compound; symmetry; theory; v_l [km s⁻¹]
MgSc4Ag5; #123; ML-r²SCAN; 4.5
Ga3AuO; #140; ML-r²SCAN; 4.0
La2TiAlCu2Ge; #12; ML-r²SCAN; 4.4
Sr5Zn2Al; #140; ML-r²SCAN; 3.4
ScPdF; #109; ML-r²SCAN; 4.7
Mo2ZnP; #63; ML-r²SCAN; 6.2
Ti5MnV2Bi2O18; #62; ML-r2SCAN+U; 6.2
Sn2O2(SeO4); #142; ML-r²SCAN; 5.6
Ac4Ga5In2; #10; ML-r²SCAN; 3.4
ScBr3; #148; ML-r2SCAN+rVV10; 2.7
Na14Mg2S9; #190; ML-r2SCAN+rVV10; 5.4
V4RuC2Ga; #187; ML-r²SCAN; 7.6